Estimates for ideal, clean interfaces

[ML-estimated r2SCAN+rVV10] Ta₂C (0001)/TlErS₂ (0001) (remark: this method failed a lab check: work of separation): work of separation = 1.1 J/m²
[ML-estimated r2SCAN+rVV10] Fm-3m VN(100) on Pm-3m NbIr3(100): work of separation = 3.2 J/m²
[ML-estimated r2SCAN+rVV10] CrB (111)/MgI₂ (011̄1) (remark: this method failed a lab check: work of separation): work of separation = 0.7 J/m²
[ML-estimated r2SCAN+rVV10] NbIr (100)/SrHfO₃ (010) (remark: this method failed a lab check: work of separation): work of separation = 2.2 J/m²